Ni₃Ir₂Zn₄CuSb (Cmmm, No. 65) was studied in ML-r²SCAN, where its E_f equals -0.18 eV/atom.

Within ML-PBEsol, Sc2MoN (Pmm2) is found to have an electron-phonon resistivity at 300 K of 31.0 micro-ohm cm.